Within ML-r2SCAN+rVV10 with HSE06 band edges, the point defect Vac_S in monoclinic Y3SbS6 (P2/m) (growth conditions giving the lowest defect formation energy) (remark: further charges may be stable) is found to have a formation energy with the Fermi level at midgap of 1.96 eV.
Vac_N migration in orthorhombic Na5Y5As4Os2N4 (Pmmn) (path: the easiest) was studied in ML-r2SCAN on a learned potential's paths, where its migration energy equals 2.16 eV.
Within ML-r²SCAN, Ca2BiZnO6 (Cmc21) is found to have a bulk modulus B of 88 GPa.
Within ML-r2SCAN+rVV10, the (110) surface of RaWO3 (Pm-3m) is found to have a surface energy σ of 1.58 J/m^2.
In0.0625Al0.9375N/In0.125Al0.3125Ga0.5625N on GaN(10−10) was studied in ML-HSE06 with spin–orbit coupling (remark: this method failed a lab check), where its conduction band offset (In0.125Al0.3125Ga0.5625N relative to In0.0625Al0.9375N) equals -0.85 eV.
Within ML-r2SCAN+rVV10 with HSE06 band edges, Pt (111) on a CeO2 (111) (fluorite type) substrate is found to have an n-SBH of 0.97 eV.
Within ML-r²SCAN, monoclinic Tl3IBrF (P21/m) is found to have a static dielectric constant κ of 17.5.
Within ML-r2SCAN with HSE06 band edges, Hf4CuSi4 on Si(110), with segregated As (remark: this method failed a lab check) is found to have an n-SBH of 0.26 eV.
glassy silicon-arsenic-antimony-sulfur (4 at.% Si, 14 at.% As, 16 at.% Sb and 66 at.% S) was studied in an ML model of a learned potential, where its ρ equals 3.15 g cm⁻³.
Within ML-r²SCAN, NbCr2 on Ge(111) is found to have an interfacial energy of 0.59 J/m^2.
PdSn4 on 4H-SiC(0001) was studied in ML-r2SCAN with HSE06 band edges (remark: this method failed a lab check), where its n-SBH equals 1.44 eV.
Within ML-r2SCAN+rVV10, monoclinic K3GaF6 (potassium gallium fluoride) (P21/c) is found to have an E_form of -3.13 eV per atom.
Pt (001) on an AlPO4 (10−12) (berlinite type) substrate was studied in ML-r2SCAN+rVV10 (remark: this method failed a lab check), where its work of interfacial separation per unit area equals 0.68 J/m^2.
Within ML-r2SCAN with HSE06 band edges, the point defect H_i in cubic Zr-Ni-Bi compound Zr3Ni3Bi4 (I-43d) (growth conditions giving the lowest defect formation energy) (remark: further charges may be stable) is found to have a formation energy with the Fermi level at midgap of 1.04 eV.
Within ML-r²SCAN, monoclinic AgAlIS (Cc) is found to have an αV/3 at 300 K of 13.1 ppm/K.
TlEuMo2O8 (Pbcn) was studied in ML-r²SCAN, where its hole effective mass equals 4.8 m_0.